Estimated by a model fitted to DFT

β-Si3N4, Mn_Si-Te_N complex / ML-predicted HSE06 / energy lowering upon pairing, Mn_Si(-2) + Te_N(0) → Mn_Si–Te_N(-2): 1.64 eV
monoclinic HfO2, Re_Hf substitutional defect with a single Be interstitial as its nearest neighbour / ML-HSE06 (remark: shallow levels aren't counted) / position of the 0/-1 level above the VBM: 4.66 eV
MgO (Fm-3m), I interstitial in the +1 charge state, rock-salt / estimated r2SCAN / long-range migration barrier: 1.72 eV
bixbyite In2O3, yttrium in place of one indium atom beside silicon at an indium site / surrogate HSE06 / charge-conserving binding energy for Si_In(+1) + Y_In(0) → Si_In–Y_In(+1): 0.19 eV
diamond, S_C-Sb_C pair / ML-estimated HSE06 / binding energy (Fermi level at the conduction band's bottom): 3.42 eV
corundum (Al2O3), nearest-neighbor pair of a Zn_Al substitution and substitutional Sn on the Al sublattice / surrogate HSE06 / pair binding energy at total charge +1: 0.11 eV
h-BN (P63/mmc), nearest-neighbor pair of a Si atom occupying a B site and C in place of one B atom / surrogate HSE06 / binding energy, neutral complex from neutral partners: 0.94 eV
tungstenite (WS2) (P63/mmc), Cu_W substitutional defect in the first coordination shell of an interstitial Li atom / ML-predicted HSE06 (remark: shallow levels aren't counted) / 0/-1 thermodynamic level (from VBM): 0.29 eV
zinc-blende GaP, N_P-Cu_i pair / ML-estimated HSE06 (remark: shallow levels aren't counted) / ε(+1/-1) referenced to the valence band edge: 1.76 eV
rhombohedral LaAlO3, Mg_Al-Ti_La complex / ML-estimated HSE06 / pair binding energy (Mg_Al(+1) + Ti_La(+1) → Mg_Al–Ti_La(+2)): 0.59 eV
HfZrO4 (Pc), one F atom in place of a host O atom in the first coordination shell of As at a site normally held by Zr, an ordered alloy / ML-predicted HSE06 (remark: shallow levels aren't counted) / depth of the -2/-4 level below the CBM: 0.4 eV
germanium, nearest-neighbour configuration of an interstitial C atom and a single Si atom replacing Ge / ML-predicted HSE06 / neutral binding energy: 0.52 eV
silicon, O_Si substitutional defect and an extra H atom between lattice sites side by side / ML-estimated HSE06 / complex binding energy for total charge -1: 1.79 eV
Y2O3 (Ia-3), Co migration by the interstitial mechanism, bixbyite, charge -1 / estimated r2SCAN / diffusion barrier: 0.97 eV
rutile GeO2, mobile interstitial Cr, q = +2 / ML-r2SCAN / rate-limiting migration barrier: 0.95 eV
sinoite (Si2N2O), Ga on O's site next to La on Si's site / ML-estimated HSE06 / binding energy (positive if they attract) (Fermi level at mid-gap): 1.42 eV